Machine-learning estimates, not calculations

4H-SiC, O_Si-Na_i pair / ML-predicted DFT-HSE06 (remark: shallow levels aren't counted) / transition level below conduction band (+1/0) 0.96 eV
zincblende ZnS [F-43m], La_Zn-Ta_Zn pair / surrogate DFT-HSE06 (remark: shallow levels aren't counted) / transition level above valence band (+2/+1) 2.44 eV
h-BN, Ba_B-Mo_B pair / ML-predicted DFT-HSE06 / binding energy (positive if they attract) (Ba_B(-1) + Mo_B(+1) → Ba_B–Mo_B(0)) 1.62 eV
antiferrodistortive SrTiO3, Fe_Sr-S_O pair / estimated DFT-HSE06 / binding energy (positive if they attract) (Fe_Sr(0) + S_O(+2) → Fe_Sr–S_O(+2)) 0.84 eV
α-GaN, Si_Ga-W_Ga pair / surrogate DFT-HSE06 / binding energy (positive if they attract) (Si_Ga(+1) + W_Ga(+1) → Si_Ga–W_Ga(+2)) -0.37 eV
monoclinic Ga2O3, V_Ga-Li_i pair / ML-DFT-HSE06 / binding energy (positive if they attract) (v_Ga(0) + Li_i(+1) → v_Ga–Li_i(+1)) 1.5 eV
HfZrO4 [Pc], Al on Hf's site next to W on Hf's site, an ordered alloy / ML-predicted DFT-HSE06 / binding energy (positive if they attract) (Al_Hf(-1) + W_Hf(+2) → Al_Hf–W_Hf(+1)) 0.68 eV
HfO2 [Pca21], As_O-H_i pair / surrogate DFT-HSE06 / binding energy (positive if they attract) (As_O(+1) + H_i(+1) → As_O–H_i(+2)) 0.38 eV